{"formula": "CeTh2O6", "sg": "P-3m1, no. 164", "xc": "ML-r²SCAN", "electron density-of-states effective mass [mₑ]": 22.5}
{"formula": "CaSm2O4", "sg": "Pnma, no. 62", "xc": "ML-r²SCAN", "electron density-of-states effective mass [mₑ]": 1.01}
{"formula": "Zr2N2S", "sg": "Immm, no. 71", "xc": "ML-r²SCAN", "electron density-of-states effective mass [mₑ]": 1.21}
{"formula": "ScAlSb2Se4O18", "sg": "P1, no. 1", "xc": "ML-r²SCAN", "electron density-of-states effective mass [mₑ]": 2.9}
{"formula": "Ra2SrV2O8", "sg": "R3m, no. 160", "xc": "ML-r²SCAN", "electron density-of-states effective mass [mₑ]": 4.9}
{"formula": "Ag2HgI3F", "sg": "Cm", "xc": "ML-r2SCAN+rVV10", "electron density-of-states effective mass [mₑ]": 0.33}
{"formula": "C2H4KO5As", "sg": "P21/c, no. 14", "xc": "ML-r2SCAN+rVV10", "electron density-of-states effective mass [mₑ]": 2.18}
{"formula": "Pb6LaO7Br", "sg": "C2/m, no. 12", "xc": "ML-r2SCAN+rVV10", "electron density-of-states effective mass [mₑ]": 0.78}